Crystal & Functional & Remark & Metal gate effective work function [eV] \\
\hline
ScRu/a-HfSiO$_{4}$ interface & ML-r2SCAN & a learned potential made the glass; this method failed a lab check & 3.87 \\
IrSi/a-HfO$_{2}$ interface, with 4.5 O/nm² at the interface & ML-r2SCAN & a learned potential made the glass; this method failed a lab check & 4.54 \\
crystalline Ti$_{3}$InC$_{4}$/a-ZrO$_{2}$ interface, with 7 O/nm² at the interface & ML-r2SCAN & a learned potential made the glass; this method failed a lab check & 4.02 \\
Ca$_{3}$Ta/a-ZrO$_{2}$ interface & ML-r2SCAN & a learned potential made the glass; this method failed a lab check & 3.54 \\
Tc$_{3}$W/a-Al$_{2}$O$_{3}$ interface & ML-r2SCAN & a learned potential made the glass; this method failed a lab check & 4.17 \\
FeTc on amorphous Al2O3 & ML-r2SCAN & a learned potential made the glass; this method failed a lab check & 4.31 \\
Au3Pt on amorphous HfSiO4 & ML-r2SCAN & a learned potential made the glass; this method failed a lab check & 5.27 \\
crystalline V$_{3}$WN$_{4}$/a-Al$_{2}$O$_{3}$ interface, with 2 O/nm² at the interface & ML-r2SCAN & a learned potential made the glass; this method failed a lab check & 4.45 \\
crystalline Al$_{3}$W/a-HfO$_{2}$ interface, with 4.5 O/nm² at the interface & ML-r2SCAN & a learned potential made the glass; this method failed a lab check & 3.71 \\
crystalline Rh3MnN4 on amorphous ZrO2 with 4.5 O/nm² between them & ML-r2SCAN & a learned potential made the glass; this method failed a lab check & 5.03 \\
TaHf/a-ZrO$_{2}$ interface, with 7 O/nm² at the interface & ML-r2SCAN & a learned potential made the glass; this method failed a lab check & 3.62 \\
crystalline NiRh/a-HfO$_{2}$ interface & ML-r2SCAN & a learned potential made the glass; this method failed a lab check & 4.79 \\
CaTi/a-ZrO$_{2}$ interface, with 7 O/nm² at the interface & ML-r2SCAN & a learned potential made the glass; this method failed a lab check & 3.52 \\
largely disordered LaNi/a-Al$_{2}$O$_{3}$ interface & ML-r2SCAN & a learned potential made the glass; this method failed a lab check & 3.22 \\
largely disordered SrPt on amorphous Al2O3 with 4.5 O/nm² between them & ML-r2SCAN & a learned potential made the glass; this method failed a lab check & 3.60 \\
largely disordered PbTa/a-ZrO$_{2}$ interface & ML-r2SCAN & a learned potential made the glass; this method failed a lab check & 3.93 \\
Nb$_{3}$W/a-SiO$_{2}$ interface & ML-r2SCAN & a learned potential made the glass; this method failed a lab check & 3.95 \\
crystalline ZrAlC2 on amorphous HfO2 & ML-r2SCAN & a learned potential made the glass; this method failed a lab check & 3.51 \\
crystalline WZrC$_{2}$/a-HfSiO$_{4}$ interface, with 2 O/nm² at the interface & ML-r2SCAN & a learned potential made the glass; this method failed a lab check & 5.10 \\
Al3Co on amorphous Al2O3 & ML-r2SCAN & a learned potential made the glass; this method failed a lab check & 3.68 \\
Ta3Fe on amorphous ZrO2 & ML-r2SCAN & a learned potential made the glass; this method failed a lab check & 3.93 \\
crystalline W$_{3}$Al/a-Al$_{2}$O$_{3}$ interface, with 4.5 O/nm² at the interface & ML-r2SCAN & a learned potential made the glass; this method failed a lab check & 4.42 \\
crystalline Cd/a-HfO$_{2}$ interface, with 7 O/nm² at the interface & ML-r2SCAN & a learned potential made the glass; this method failed a lab check & 5.07 \\
Pd$_{3}$Lu/a-SiO$_{2}$ interface & ML-r2SCAN & a learned potential made the glass; this method failed a lab check & 4.23 \\
Pt$_{3}$Cu/a-ZrO$_{2}$ interface & ML-r2SCAN & a learned potential made the glass; this method failed a lab check & 4.95 \\
BeZr/a-Al$_{2}$O$_{3}$ interface & ML-r2SCAN & a learned potential made the glass; this method failed a lab check & 3.64 \\
IrIn/a-Al$_{2}$O$_{3}$ interface & ML-r2SCAN & a learned potential made the glass; this method failed a lab check & 4.14 \\
FeTi on amorphous SiO2 & ML-r2SCAN & a learned potential made the glass; this method failed a lab check & 3.67 \\
largely disordered AuPb/a-Al$_{2}$O$_{3}$ interface & ML-r2SCAN & a learned potential made the glass; this method failed a lab check & 4.09 \\
crystalline Pt$_{3}$RuC$_{4}$/a-Al$_{2}$O$_{3}$ interface & ML-r2SCAN & a learned potential made the glass; this method failed a lab check & 4.78 \\
largely disordered Sr$_{3}$W/a-ZrO$_{2}$ interface & ML-r2SCAN & a learned potential made the glass; this method failed a lab check & 3.48 \\
Lu$_{3}$Re/a-HfSiO$_{4}$ interface & ML-r2SCAN & a learned potential made the glass; this method failed a lab check & 3.71 \\